Machine-learning estimates, not calculations

We ran ML-predicted r2SCAN+rVV10 on I4/mcm W5Si3(100) on P4/mbm YB4(001) and found that its interfacial work of separation is 3.44 J/m².
We ran ML-predicted r2SCAN+rVV10 on P4/nmm ThOTe (001)/P-3m1 BaMg2Sb2 (0001) and found that its interfacial work of separation is 0.42 J/m².
When Fd-3m LaMg2 (111)/Fd-3m YPt2 (110) is calculated with ML-predicted r2SCAN+rVV10, the interfacial work of separation is 3.11 J/m².
We ran ML-predicted r2SCAN+rVV10 on Pnma PdGe(011) on R-3m RbDyO2(0001) (remark: this method failed a lab check: work of separation) and found that its interfacial work of separation is 0.52 J/m².
When I4/mmm TiAl3 (001)/Fm-3m CeO2 (111) is calculated with ML-predicted r2SCAN+rVV10 (remark: this method failed a lab check: work of separation), the interfacial work of separation is 2.2 J/m².
When Pm-3m SmRh (110)/P3121 GaAsO4 (01-12) is calculated with ML-predicted r2SCAN+rVV10 (remark: this method failed a lab check: work of separation), the interfacial work of separation is 2.71 J/m².
When P-62m TaN (10-10)/P-3m1 Ba5Ta4O15 (0001) is calculated with ML-predicted r2SCAN+rVV10 (remark: this method failed a lab check: work of separation), the interfacial work of separation is 2.53 J/m².
We ran ML-predicted r2SCAN+rVV10 on Sn(100) on TiAl-ended Ti3AlN(001) (antiperovskite structure) (remark: this method has passed no lab check, and failed one on pairs that react) and found that its interfacial work of separation is 2.18 J/m².
We ran ML-predicted r2SCAN+rVV10 on Fm-3m SnF3 (111)/I4/m CsAgO (100) and found that its interfacial work of separation is 1.1 J/m².
We ran ML-predicted r2SCAN+rVV10 on Pm-3n Cr3Si(100) on Pa-3 ZnSe2(100) (remark: this method failed a lab check: work of separation) and found that its interfacial work of separation is 3.33 J/m².
When Cmcm YGe3 (010)/R-3m RbLaO2 (10-14) is calculated with ML-predicted r2SCAN+rVV10 (remark: this method failed a lab check: work of separation), the interfacial work of separation is 1.6 J/m².
We ran ML-predicted r2SCAN+rVV10 on Pmmn CuTe(001) on Fm-3m PbF2(110) (remark: this method failed a lab check: work of separation) and found that its interfacial work of separation is 0.24 J/m².
When I41md NbAs (101)/P-3m1 CaCd2Sb2 (0001) is calculated with ML-predicted r2SCAN+rVV10 (remark: this method failed a lab check: work of separation), the interfacial work of separation is 1.16 J/m².
When R-3m PtCoO2(11-20) on Pbcn AlTaO4(010) is calculated with ML-predicted r2SCAN+rVV10 (remark: this method failed a lab check: work of separation), the interfacial work of separation is 1.87 J/m².
We ran ML-predicted r2SCAN+rVV10 on P213 CoSi(111) on R-3m Pt3Te4(0001) and found that its interfacial work of separation is 1.75 J/m².
We ran ML-predicted r2SCAN+rVV10 on P63/mmc Cd (10-11)/Ima2 Ba2In2O5 (100) (remark: this method failed a lab check: work of separation) and found that its interfacial work of separation is 2.08 J/m².
We ran ML-predicted r2SCAN+rVV10 on Pnnm Pd2B (110)/F-43m GaAs (110) (remark: this method failed a lab check: work of separation) and found that its interfacial work of separation is 1.38 J/m².
When Pm-3n Nb3Au (110)/Pnma PtSi (101) is calculated with ML-predicted r2SCAN+rVV10, the interfacial work of separation is 4.13 J/m².
We ran ML-predicted r2SCAN+rVV10 on P6/mmm TaB2(0001) on Pmmn Cu3Sn(001) and found that its interfacial work of separation is 3.7 J/m².
We ran ML-predicted r2SCAN+rVV10 on P63/mcm Nb5N6 (0001)/Fm-3m LaN (100) (remark: this method failed a lab check: work of separation) and found that its interfacial work of separation is 1.94 J/m².
We ran ML-predicted r2SCAN+rVV10 on P213 CoSi (100)/P6/mmm ScB2 (10-11) and found that its interfacial work of separation is 3.16 J/m².
When Pnma PdGe (011)/Cmcm ScGe2 (001) is calculated with ML-predicted r2SCAN+rVV10, the interfacial work of separation is 1.76 J/m².
When Ce(111) on La2O3(0001) (A-type sesquioxide structure) is calculated with ML-predicted r2SCAN+rVV10 (remark: this method failed a lab check: a work of adhesion's change between two substrates), the interfacial work of separation is 1.28 J/m².
When P63/mmc Nb2GaC (0001)/Pm-3m Fe4N (111) is calculated with ML-predicted r2SCAN+rVV10, the interfacial work of separation is 5.19 J/m².